ML estimates for real and hypothetical materials

BaMn3FeF11 (P63), (10-10) surface, from the bulk band edges by ML-r²SCAN -> ionization potential 5.80 eV
Sr3B6O11F2 (P21), (100)-oriented surface, from the bulk band edges by ML-HSE -> ionization potential 7.22 eV
Cs2Li2USe4 (cesium lithium uranium selenide) (C2/m), (101)-oriented surface, from the bulk band edges by ML-HSE -> ionization potential 4.52 eV
ZnP2 (zinc phosphide) (P21/c), (131)-oriented surface, from the bulk band edges by ML-r²SCAN -> ionization potential 4.98 eV
Fe7Si2O12 (C2/c), (101) surface, from the bulk band edges by ML-r²SCAN+U -> ionization potential 4.98 eV
AgBS2 (I-42d), (102)-oriented surface, from the bulk band edges by ML-r²SCAN -> ionization potential 5.75 eV
CaB2S4 (R-3), (2-1-16)-oriented surface, from the bulk band edges by ML-HSE -> ionization potential 7.31 eV
GdAlCl6 (gadolinium aluminum chloride) (C2), (101)-oriented surface, from the bulk band edges by ML-r²SCAN+rVV10 -> ionization potential 8.38 eV
PtGe15O32 (C2), (010)-oriented surface, from the bulk band edges by ML-r²SCAN -> ionization potential 8.00 eV
Ag2WTe4O12 (C2/c), (110) surface, from the bulk band edges by ML-HSE -> ionization potential 6.50 eV
Bi2TeS2 (R-3m), (01-111)-oriented surface, from the bulk band edges by ML-HSE -> ionization potential 5.70 eV
AlSi23C23N (Pm), (101)-oriented surface, from the bulk band edges by ML-HSE -> ionization potential 6.03 eV